Rough figures, taken from calculations and perturbed at random

Calculations on the point defect $\mathrm{In_{Si}}$ in elemental silicon-I with approximate HSE06 yield a transition level above valence band (0/-1) of 0.33 eV.